Values estimated by a neural network (not first-principles results).

Q: What does ML-r2SCAN+rVV10 give for Hf(0001) on V-ended V3Si(001) (A15 structure) (remark: this method failed a lab check)?
A: The work of separation is 4.17 J/m².

Q: What does ML-r2SCAN+rVV10 give for the Fe (110)/LiGaO2 (010) (β-NaFeO2 type) interface (remark: this method failed a lab check)?
A: The work of separation is 1.90 J/m².

Task: estimate the ML-r2SCAN+rVV10 result for W(110) on NaTaO3(001) (orthorhombic perovskite structure) (remark: this method failed a lab check).
Answer: work of separation 1.89 J/m²

Task: estimate the ML-r2SCAN+rVV10 result for TiAl(101) on C-ended Ti3AlC(001) (antiperovskite structure) (remark: this method failed a lab check).
Answer: work of separation 3.42 J/m²

Task: estimate the ML-r2SCAN+rVV10 result for Ir(111) on La2SiO5(−101) (X1 oxyorthosilicate structure) (remark: this method failed a lab check).
Answer: work of separation 1.17 J/m²

Task: estimate the ML-r2SCAN+rVV10 result for W(110) on ZrO2(001) (tetragonal zirconia structure) (remark: this method failed a lab check).
Answer: work of separation 2.17 J/m²

Q: What does ML-r2SCAN+rVV10 give for the Sr (111)/CaTiO3 (001) (orthorhombic perovskite type) interface (remark: this method failed a lab check)?
A: The work of separation is 1.42 J/m².

Q: What does ML-r2SCAN+rVV10 give for Cu3Au(111) on MgB2(10−11) (aluminium diboride structure) (remark: this method failed a lab check)?
A: The work of separation is 2.67 J/m².

Q: What does ML-r2SCAN+rVV10 give for the Cr (110)/CeO2 (110) (fluorite type) interface (remark: this method failed a lab check)?
A: The work of separation is 2.49 J/m².

Q: What does ML-r2SCAN+rVV10 give for the Ce (111)/LaScO3 (001) (orthorhombic perovskite type) interface (remark: this method failed a lab check)?
A: The work of separation is 1.70 J/m².

Q: What does ML-r2SCAN+rVV10 give for the Ta (110)/Ga2O3 (100) (β-gallia structure) interface (remark: this method failed a lab check)?
A: The work of separation is 2.00 J/m².

Task: estimate the ML-r2SCAN+rVV10 result for the TiN (001)/Bi2O3 (−101) (bismite type) interface (remark: this method failed a lab check).
Answer: work of separation 1.00 J/m²

Q: What does ML-r2SCAN+rVV10 give for the Ru (0001)/Ti-terminated Ti5Si3 (10−11) (Mn5Si3 type) interface (remark: this method failed a lab check)?
A: The work of separation is 4.70 J/m².

Q: What does ML-r2SCAN+rVV10 give for the Co (0001)/PbF2 (111) (fluorite type) interface (remark: this method failed a lab check)?
A: The work of separation is 0.77 J/m².

Q: What does ML-r2SCAN+rVV10 give for the Pb (001)/LaOCl (001) (matlockite type) interface (remark: this method failed a lab check)?
A: The work of separation is 0.25 J/m².

Q: What does ML-r2SCAN+rVV10 give for the Na (110)/Mo2N (001) (anti-anatase type) interface (remark: this method failed a lab check)?
A: The work of separation is 1.20 J/m².

Q: What does ML-r2SCAN+rVV10 give for the W (110)/ReB2 (10−10) (rhenium diboride type) interface (remark: this method failed a lab check)?
A: The work of separation is 5.77 J/m².

Task: estimate the ML-r2SCAN+rVV10 result for Zr(0001) on WB(112) (α-MoB structure) (remark: this method failed a lab check).
Answer: work of separation 4.57 J/m²

Task: estimate the ML-r2SCAN+rVV10 result for the TiN (001)/Sr-terminated SrMoO3 (001) (cubic perovskite type) interface (remark: this method failed a lab check).
Answer: work of separation 0.92 J/m²

Q: What does ML-r2SCAN+rVV10 give for the Nb (110)/GeO2 (110) (rutile structure) interface (remark: this method failed a lab check)?
A: The work of separation is 2.71 J/m².

Q: What does ML-r2SCAN+rVV10 give for the Fe (110)/IrO2 (100) (rutile type) interface (remark: this method failed a lab check)?
A: The work of separation is 4.12 J/m².

Q: What does ML-r2SCAN+rVV10 give for Os(0001) on Hf-ended HfB2(0001) (aluminium diboride structure) (remark: this method failed a lab check)?
A: The work of separation is 5.93 J/m².

Task: estimate the ML-r2SCAN+rVV10 result for the Al3Sc (111)/Re-terminated ReB2 (0001) (rhenium diboride type) interface (remark: this method failed a lab check).
Answer: work of separation 4.09 J/m²

Q: What does ML-r2SCAN+rVV10 give for the Ga (010)/ReB2 (11−20) (rhenium diboride type) interface (remark: this method failed a lab check)?
A: The work of separation is 3.27 J/m².